Estimated by a model fitted to DFT

[ML-predicted r²SCAN+rVV10] Pd (111) deposited on GaF₃ (0001) (remark: this method failed a lab check: work of separation): work of separation = 1.3 J/m²
[ML-predicted r²SCAN+rVV10] PdGa (110) deposited on LuPd (100): work of separation = 3.4 J/m²
[ML-predicted r²SCAN+rVV10] La (111) bonded to Si₃N₄ (10−10) (α-silicon nitride type) (remark: this method failed its lab check): work of separation = 3.4 J/m²
[ML-predicted r²SCAN+rVV10] MoB (001) deposited on Si₃Ge (112) [diamond structure (110)] (remark: this method failed a lab check: work of separation): work of separation = 2.7 J/m²